Surrogate-model predictions

formula; case; functional; binding energy ((Nb_Hf-P_O)•••••• formed from Nb_Hf• + P_O•••••, isolated defects minus complex) [eV]
monoclinic hafnia; niobium-phosphorus pair (Nb_Hf–P_O); ML-hybrid DFT (HSE06); -0.78